Calculated results with some random noise added

- 4H-SiC (space group P63mc), Al on Si's site next to Be on Si's site: approximate HSE06 (remark: Al_Si–Be_Si(+1) may not be converged; at or just beyond a band edge in HSE06) E(+1/0) - E_VBM 0.04 eV
- diamond cubic Si (space group Fd-3m), Ga on a lattice site next to B on a lattice site: approximate HSE06 E_bind ((B_Si–Ga_Si) (q = 0) from B_Si (q = -1) + Ga_Si (q = -1) + 2 h⁺, positive if bound) 0.52 eV
- β-Ga2O3 (space group C2/m), Al on Ga's site next to interstitial O: approximate HSE06 E_bind ((Al_Ga–O_i) (q = +1) from Al_Ga (q = 0) + O_i (q = +1), positive if bound) 0.12 eV
- argutite (GeO2), interstitial H next to substitutional F on the O site: approximate HSE06 E_bind (neutral defects, positive if bound) -0.36 eV